Estimated by a model fitted to DFT

At the estimated r2SCAN+rVV10 level, a film of SrNbO3(100) (Pnma) on NbSi2(10-10) (P6_222) shows a work of separation per unit area of 2.7 J/m². At the estimated r2SCAN+rVV10 level, a film of SiO2(100) (P4_12_12) on KI(110) (Fm-3m) shows a work of separation per unit area of 1.4 J/m². At the estimated r2SCAN+rVV10 level, a film of SiGe(110) (F-43m) on CaZrO3(001) (Pnma) shows a work of separation per unit area of 1.8 J/m². At the estimated r2SCAN+rVV10 level, a film of TiSi2(010) (Fddd) on Si2CN4(100) (Aea2) (remark: this method failed a lab check: work of separation) shows a work of separation per unit area of 1.4 J/m². According to estimated r2SCAN+rVV10, a film of Cu3Al(100) (Pmmn) on AlN(10-10) (P6_3mc) (remark: this method failed a lab check: work of separation) has a work of separation per unit area of 2.3 J/m². At the estimated r2SCAN+rVV10 level, a film of Pt2Si3(0001) (P6_3/mmc) on BaSnO3(110) (Pm-3m) (remark: this method failed a lab check: work of separation) shows a work of separation per unit area of 2.6 J/m². At the estimated r2SCAN+rVV10 level, a film of SrP(10-10) (P-62m) on BaMgF4(010) (Cmc2_1) shows a work of separation per unit area of 0.9 J/m². According to estimated r2SCAN+rVV10, a film of FeSe2(101) (Pnnm) on TiPtGe(110) (F-43m) has a work of separation per unit area of 1.8 J/m². At the estimated r2SCAN+rVV10 level, Pm-3m LaCd(111) on Fd-3m NdMg2(111) shows a work of separation per unit area of 1.8 J/m². According to estimated r2SCAN+rVV10, a film of CrSb(10-10) (P6_3/mmc) on CrB4(101) (Pnnm) has a work of separation per unit area of 2.1 J/m². At the estimated r2SCAN+rVV10 level, a film of AuSn(10-11) (P6_3/mmc) on NdOBr(001) (P4/nmm) (remark: this method failed a lab check: work of separation) shows a work of separation per unit area of 0.3 J/m². According to estimated r2SCAN+rVV10, a film of NaF(100) (Fm-3m) on SrO(100) (Fm-3m) has a work of separation per unit area of 0.4 J/m².